Machine-learning estimates, not calculations

Within surrogate r2SCAN+rVV10, La2O2S(0001) [P-3m1] covered by PbI2(0001) [P63mc] is found to have an ideal work of separation (W_sep) of 0.2 J/m².
Within surrogate r2SCAN+rVV10, Hf5Ge3(10-10) [P63/mcm] covered by CrB4(101) [Pnnm] is found to have an ideal work of separation (W_sep) of 4.2 J/m².
Within surrogate r2SCAN+rVV10, Pm-3m TmIn3(100) on Fm-3m Mg2Sn(110) (remark: this method failed a lab check: work of separation) is found to have an ideal work of separation (W_sep) of 1.4 J/m².
Ca(001) in contact with HfO2(111) (baddeleyite type) was studied in surrogate r2SCAN+rVV10 (remark: this method failed a lab check: a work of adhesion's change between two substrates), where its separation work equals 1.2 J/m².
Within surrogate r2SCAN+rVV10, Hf2N2S(0001) [P-3m1] covered by NbTe4(111) [P4/mcc] (remark: this method failed a lab check: work of separation) is found to have an ideal work of separation (W_sep) of 0.5 J/m².
Fm-3m Pd(110) on C2/m As2Te3(100) was studied in surrogate r2SCAN+rVV10 (remark: this method failed a lab check: work of separation), where its ideal work of separation (W_sep) equals 2.4 J/m².
Sr4P2O(110) [I4/mmm] covered by CdS(10-10) [P63mc] was studied in surrogate r2SCAN+rVV10, where its ideal work of separation (W_sep) equals 0.9 J/m².
Within surrogate r2SCAN+rVV10, Sc2O2S(0001) [P63/mmc] covered by Ba2SnO4(001) [I4/mmm] is found to have an ideal work of separation (W_sep) of 0.7 J/m².
Ti3AlC(100) [Pm-3m] covered by Ta(110) [Im-3m] was studied in surrogate r2SCAN+rVV10, where its ideal work of separation (W_sep) equals 4.3 J/m².
BaNb7O9(001) [P4/mmm] covered by Mo2N(001) [I41/amd] was studied in surrogate r2SCAN+rVV10, where its ideal work of separation (W_sep) equals 2.8 J/m².
ZrS3(001) [P21/m] covered by V2GaC(10-10) [P63/mmc] was studied in surrogate r2SCAN+rVV10 (remark: this method failed a lab check: work of separation), where its ideal work of separation (W_sep) equals 0.8 J/m².
BaTiF6(01-12) [R-3m] covered by V3Sb(100) [Pm-3n] was studied in surrogate r2SCAN+rVV10 (remark: this method failed a lab check: work of separation), where its ideal work of separation (W_sep) equals 1.1 J/m².
CuInTe2(110) [I-42d] covered by RbLuS2(10-14) [R-3m] was studied in surrogate r2SCAN+rVV10, where its ideal work of separation (W_sep) equals 0.4 J/m².
Within surrogate r2SCAN+rVV10, ZnSb(001) [Pbca] covered by Li(110) [Im-3m] (remark: this method failed a lab check: work of separation) is found to have an ideal work of separation (W_sep) of 1.3 J/m².
Within surrogate r2SCAN+rVV10, Pt(100) [Fm-3m] covered by Cr3C2(001) [Pnma] is found to have an ideal work of separation (W_sep) of 5.6 J/m².
Within surrogate r2SCAN+rVV10, W2C(111) [Pbcn] covered by Co(100) [Fm-3m] is found to have an ideal work of separation (W_sep) of 4.6 J/m².